Machine-learning estimates, not calculations

formula  space group  case  method  remark  result
3C-SiC  -  B on C's site next to Ga on C's site  estimated HSE06  shallow levels aren't counted  +1/0 level relative to the VBM 0.58 eV
wurtzite AlN  -  complex of a La_Al substitution and a Na atom at an interstitial site  ML-HSE06  shallow levels aren't counted  ε(+1/-1) referenced to the valence band edge 5.31 eV
monoclinic ZrO2  P21/c  extra, interstitial N atom beside Ge substituting for Zr  ML-estimated HSE06  shallow levels aren't counted  -1/-2 charge-state transition energy above the VBM 3.62 eV